Surrogate-model predictions

crystal & space group & system & method & remark & result \\
\hline
diamond cubic Si & Fd-3m & nearest-neighbour pair of one Li atom in an interstitial position and the Mg_Si substitutional defect & ML-estimated HSE06 & shallow levels aren't counted & thermodynamic +1/0 level above the valence band 0.12 eV \\
rutile SnO2 & P42/mnm & C at a site normally held by O and interstitial Cu on neighbouring sites & ML-predicted HSE06 & shallow levels aren't counted & transition level above valence band (+1/0) 2.1 eV \\
wurtzite AlN & - & first-neighbour pair formed by C substituting for N and the In-on-Al substitution & ML-predicted HSE06 & shallow levels aren't counted & transition level above valence band (0/-1) 1.88 eV \\
monoclinic ZrO2 & P21/c & one F atom in place of a host O atom and substitutional Ba on the Zr site side by side & ML-estimated HSE06 & shallow levels aren't counted & ε(+1/-1) referenced to the valence band edge 1.44 eV \\